In place of calculations or measurements, all entries below give a machine-learned model's estimate of what the named method would yield. Some random noise has been added.

If ML-DFT-HSE06 is used for monolayer MoS₂ in which a vacancy on the Mo sublattice has captured one Zn atom adsorbed on the sheet (remark: all defects neutral), the resulting pair binding energy is 4.28 eV.
According to ML-DFT-r2SCAN, the dopant segregation energy for a single Ni interstitial at the junction of Ta₂AlC and Si(111) (remark: an idealized interface) equals -1.8 eV.
The ML-DFT-HSE06 value of the association energy for neutral pair from neutral constituents (energy released on pairing) for a Sc substitutional on Ge complexed with interstitial Al (Sc_Ge–Alᵢ) in zinc-blende SiGe (F-43m, an ordered alloy) is about 3.8 eV.
The complex binding energy (neutral pair from neutral constituents, isolated defects minus complex) obtained with ML-DFT-HSE06 for a silicon monovacancy neighboring germanium-site iron (V_Si–Fe_Ge) in zinc-blende SiGe (chemically ordered alloy) is about 2.0 eV.
Here the minimum segregation energy (interface minus semiconductor interior, at the most favourable site) for an interstitial Co atom at the interface between SiO₁.₂₂N₀.₅₂ and SiGe(100) (remark: an idealized interface; a learned potential made the glass) is given by ML-DFT-r2SCAN as -0.2 eV.
Density functional theory with ML-DFT-HSE06 puts the binding energy (neutral defects, positive if bound) for an Al–vacancy defect pair (Al_i–Vac_Ga) in GaSb (gallium antimonide) at 3.6 eV.
At the ML-r²SCAN+rVV10 level, the relaxed interfacial work of separation for Pd(001) on rhombohedral oxyfluoride-structured YOF(0001) with N at 12.9 atoms per nm² where the two meet (remark: this method failed a lab check: a work of adhesion's change between two substrates) is 0.36 J/m2.
When the Bi-on-Si substitution placed at the Ta₀.₇Ga₀.₃O₂.₂-on-Si(100) interface (remark: an idealized interface; a learned potential made the glass) is treated with ML-DFT-r2SCAN, the segregation energy per dopant atom is -0.56 eV.
Question: For the Pt(111)/La-ended X1 oxyorthosilicate-structured La₂SiO₅(010) interface after the addition of 3.2 atoms of O per square nanometre (remark: this method failed a lab check: a work of adhesion's change between two substrates), what is the film-substrate work of separation (including relaxation, with the impurity remaining on the surface where it is more stable) in ML-r²SCAN+rVV10? Answer: 1.3 J/m2.
Result for a chromium–cadmium defect pair (Crᵢ–Cd_Sc) in cubic Sc₂O₃ (Ia-3), ML-DFT-HSE06 level, E_bind for neutral defects (energy cost of separating the pair): 4.5 eV.
[ML-DFT-r2SCAN] The segregation energy (final minus initial energy as the dopant leaves the semiconductor interior for the best interface site) for a single Al atom replacing Si at the Nb (bcc)/Si(110) interface (remark: an idealized interface) is -1.7 eV.
For the Mn(Hf)-Sn(Hf) associate in ferroelectric orthorhombic hafnia, the binding energy of the complex for neutral defects (energy cost of separating the pair) at the ML-DFT-HSE06 level of theory is 0.44 eV.
Property: E_b for neutral pair from neutral constituents (isolated defects minus complex); system: an interstitial Sc atom next to a Ti-for-Si substitution in zinc-blende SiC; ML-DFT-HSE06 value: about 1.10 eV.
Modelling the C_i–Sn_Si center in diamond cubic Si with ML-DFT-HSE06, one finds that the complex binding energy for neutral pair from neutral constituents (> 0 is attractive) is 0.8 eV.
